Note: every value here is a machine-learned estimate of the named method's result; none was calculated or measured. Some random noise has been added.

Method: estimated HSE06; property: total cluster binding energy; structure: a vacancy decorated with one Al and three S on adjacent substitutional sites in diamond cubic elemental silicon (Fd-3m) (remark: all defects neutral); value: about 9.0 eV.
Density functional theory with estimated r²SCAN puts the bulk-to-interface transfer energy (dopant energy at the best interface site minus that in the semiconductor) for an interface between NiP and Si (110) containing a single Ru interstitial (remark: an idealized interface) at -1.5 eV.
We consider Sn occupying one Si site at the interface between RhIn (relaxed from COD 1539275) and Si (100) (remark: an idealized interface), for which the estimated r²SCAN interface segregation energy (referenced to the dopant inside the semiconductor, negative if the best interface site attracts it) is -0.3 eV.
Here the segregation energy for the MoAl5/Ge (111) heterointerface hosting substitutional Si on the Ge site (remark: an idealized interface) is given by estimated r²SCAN as about -0.1 eV.
Density functional theory with estimated HSE06 puts the neutral-interstitial binding energy for the complex formed when a single Au interstitial joins the vacancy-centred Te3V cluster in elemental silicon-I at 2.5 eV.
Modelling Pd (111) deposited over S at 0.27 monolayer coverage on ZrO2 (111) (baddeleyite type) (remark: this method failed a lab check: a work of adhesion's change between two substrates) with estimated r2SCAN+rVV10, one finds that the relaxed separation work (lower of the values for leaving the impurity on the film or on the substrate) is 0.4 J/m2.
Note on rutile-structured IrO2 (110) coated with Cu3Au (111), with O at 7.5 atoms per nm² at the boundary (remark: not checked against measurements): relaxed separation work (lower of the values for leaving the impurity on the film or on the substrate) with estimated r²SCAN is 1.5 J/m2.
The entry for a dopant-vacancy complex of composition BeS3V in germanium (Ge) records the estimated HSE06 total binding energy (neutral cluster relative to all its separate neutral parts, positive if bound) as 7.2 eV.
The estimated HSE06 functional places the complex binding energy (positive if bound) for neutral defects for a nearest-neighbor Hf<sub>Si</sub>–Sb<sub>Ge</sub> pair in zinc-blende Si<sub>0.5</sub>Ge<sub>0.5</sub> (an ordered alloy) at about 0.7 eV.
The value we adopt for the estimated HSE06 E_bind for neutral pair from neutral constituents (energy released on pairing) of N_i-Pd_i in α-Ge is about 1.28 eV.
When the NbN (rock salt)/Si (100) heterointerface hosting the O_i defect (remark: an idealized interface) is treated with estimated r²SCAN, the best-site segregation energy is -1.4 eV.
With exchange and correlation described by estimated r2SCAN+rVV10, the relaxed adhesion energy (work per area to split the interface, minimized over which surface keeps the impurity) for Fe (110) deposited over 0.21 ML of F on MnP-structured NiGe (011) (remark: this method has passed no lab check, and failed one on pairs that react) is about 2.16 J/m2.
For reference, the estimated r2SCAN+rVV10 relaxed separation energy per unit area for the Ta (110)-on-B-type pentoxide-structured Ta2O5 (100) interface carrying B at a dose of 1.4e15 cm^-2 (remark: this method failed a lab check: a work of adhesion's change between two substrates) is 1.4 J/m2.
For the Au_{Si}–Mn_{i} pair in zinc-blende Si0.5Ge0.5 (F-43m, modeled as an ordered alloy), the association energy for neutral pair from neutral constituents (positive if bound) expected from estimated HSE06 is about 2.0 eV.
Question: For the C49-TiSi2/Ge (111) heterointerface hosting a single C atom replacing Ge (remark: an idealized interface), what is the solute segregation energy (energy with the dopant at its preferred interface site less that with it in the semiconductor) in estimated r²SCAN? Answer: -0.8 eV.
What does estimated r2SCAN+rVV10 give for the work of separation of the NiAl (110)/orthorhombic perovskite-structured LaScO3 (100) stack with Mn at 1/2 monolayer coverage between the layers (remark: this method failed a lab check: a work of adhesion's change between two substrates)? 2.0 J/m2.
With estimated r2SCAN+rVV10, the relaxed work of adhesion for the Cr (110)-on-TaN (001) (rock salt type) interface carrying F at an areal density of 12.1 nm^-2 (remark: this method has passed no lab check, and failed one on pairs that react) is about 1.3 J/m2.
[estimated HSE06] The E_bind (neutral pair from neutral constituents, energy cost of separating the pair) for a vacancy–Co defect pair (VAl–CoAl) in wurtzite aluminum nitride is about 1.69 eV.
